Approximate values: calculated results with some random noise added.

The table lists the approximate r2SCAN+rVV10 work of separation for Mo-terminated tungsten carbide-type MoC(0001) with an Ag(111) overlayer as about 2.9 J/m².
[approximate r2SCAN+rVV10] The work of separation for a film of cubic ScPdSb(100) on P-AuBr(001) is 0.87 J/m².
For a film of cubic Nb3Pt(110) on cubic PbSe(110) (remark: this method failed a lab check: work of separation), we find the approximate r2SCAN+rVV10 work of separation to be about 3.4 J/m².
The value we adopt for the approximate r2SCAN+rVV10 work of separation of a film of trigonal CaZn2P2(0001) on rhombohedral TlBiS2(0001) is 1.0 J/m².
For reference, the approximate r2SCAN+rVV10 work of separation for I4/mcm Mo5Ge3(110) on Aea2 Si2CN4(100) (remark: this method failed a lab check: work of separation) is 2.1 J/m².
With the approximate r2SCAN+rVV10 functional, the work of separation for the TiOBr homobilayer works out to about 0.1 J/m².
The work of separation that approximate r2SCAN+rVV10 assigns to a film of anti-ThCr2Si2-type La2BiO2(101) on tetragonal LaOF(101) (remark: this method failed a lab check: work of separation) is about 0.96 J/m².
For reference, the approximate r2SCAN+rVV10 work of separation for a film of cubic ScPt(110) on orthorhombic TiGe2(111) is 2.38 J/m².
As for TiN(001) on CdF2(110) (fluorite structure) (remark: this method failed a lab check: a work of adhesion's change between two substrates), the work of separation with approximate r2SCAN+rVV10 comes out at 1.51 J/m².
Property: work of separation; system: a film of cubic LaZn(100) on hexagonal In2Se3(10-10) (remark: this method failed a lab check: work of separation); approximate r2SCAN+rVV10 value: about 3.0 J/m².
